Machine-learning estimates, not calculations

Task: estimate the surrogate r2SCAN+rVV10 result for Cu2SiS3(010) covered by Pb(100) (remark: this method failed a lab check: work of separation).
Answer: interfacial work of separation 0.6 J m⁻²